- Hf5CdB8 (P-6m2): ML-r²SCAN estimated energy band gap 0.00 eV
- Co-Hf-Nb-Si glass (15 at.% Hf, 10 at.% Nb and 3 at.% Si, balance Co): ML-r²SCAN (remark: a learned potential made the glass) density 10.16 g/cm³
- orthorhombic Ag$_3$SBr (Cmcm): ML-r²SCAN m$_h$* 0.77 m0
- amorphous Se-As-Si (20 at.% As and 14 at.% Si, balance Se): ML-r2SCAN with HSE06's shift (remark: a learned potential made the glass; this method failed a lab check) estimated Tauc-plot optical bandgap 1.87 eV
- hexagonal ZnKSb (P6$_3$/mmc): ML-HSE estimated energy band gap 1.22 eV
- tetragonal Pt$_2$YV (P4/mmm): ML-r²SCAN estimated energy band gap 0.00 eV
- amorphous Al-Sc-La-O (cation ratio Al:Sc:La = 41:40:19): ML-HSE (remark: a learned potential made the glass) estimated bandgap energy with band tails included 5.25 eV
- monoclinic MoYN$_3$ (Cc), La atom occupying a Mo lattice site: ML-r2SCAN with HSE06 band edges (remark: further charges may be stable) (+1/0) donor level above the valence band 0.94 eV
- orthorhombic Hf$_{15}$PdN$_8$ (Imm2): ML-r²SCAN incompressibility 196 GPa
- Ta(110) deposited on TaB(111): ML-r2SCAN+rVV10 (remark: this method failed a lab check) work of separation 5.16 J m⁻²
- triclinic Zr$_3$Al$_4$O$_{12}$ (P$\bar{1}$): ML-r²SCAN m$_h$* 5.9 m0
- TaGe2 on H-terminated diamond(001): ML-r²SCAN interfacial energy 1.76 J m⁻²
- MgCdTe2 (Cm), Al on Mg's site: ML-HSE (remark: further charges may be stable) (+1/0) donor level above the valence band 2.37 eV
- Ca2GdRuO6 (Pc): ML-r²SCAN electron effective mass m* 5.2 m0
- cubic Cr$_4$CuGeTe$_8$ (F$\bar{4}$3m), Cu diffusing interstitially, path: the easiest: ML-r2SCAN on a learned potential's paths barrier height for migration 0.25 eV
- KThReN4 (P21/m): ML-G0W0 with spin-orbit coupling estimated energy band gap 3.77 eV